Estimates, from a fitted model

Table. ML-estimated band gap [electron volts].
Rb2PdBr4: 1.78
O5P0.12V1.88: 2.16
CuBaSeO: 1.10
CoBaIF: 2.15
Cs2CdTe2O6: 3.98
Mn7Pb3S11.25O3.75: 1.31
Cs2SnBr0.1Cl5.9: 4.56
RhK3Br6: 1.78